Estimated by a model fitted to DFT

Lu occupying one Hf site as a nearest neighbour of W at a site normally held by Hf in HfO2 [Pca21] was studied in ML-predicted HSE06, where its binding energy (positive if they attract) (Lu_Hf(-1) + W_Hf(0) → Lu_Hf–W_Hf(-1)) equals 0.06 eV.

A complex of Ge at an Al site and substitutional Li on the Al sublattice in corundum (Al2O3) was studied in estimated HSE06, where its charge-conserving binding energy for Ge_Al(+1) + Li_Al(0) → Ge_Al–Li_Al(+1) equals 0.45 eV.

Ga on Zr's site next to interstitial Be in Hf0.5Zr0.5O2 in hafnia's polar orthorhombic form, with Hf and Zr in alternate (001) planes was studied in ML-predicted HSE06, where its binding energy of the complex formed via Ga_Zr(-1) + Be_i(0) → Ga_Zr–Be_i(-1) equals 0.71 eV.

Within estimated HSE06, As on O's site next to Sn on Ge's site in quartz-type GeO2 is found to have a pair binding energy for a Fermi level at the host's own trapped hole's level of 1.32 eV.

Within ML-predicted HSE06, a V_Si vacancy next to a Cu interstitial in 4H-SiC is found to have a stabilization energy of the pair in v_Si(0) + Cu_i(+1) → v_Si–Cu_i(+1) of 1.94 eV.

Within ML-predicted HSE06, a single Be atom replacing Si directly beside a single Al atom replacing Si in α-quartz SiO2 [P3221] is found to have an energy released by the reaction Al_Si(-1) + Be_Si(-1) → Al_Si–Be_Si(-2) of -0.33 eV.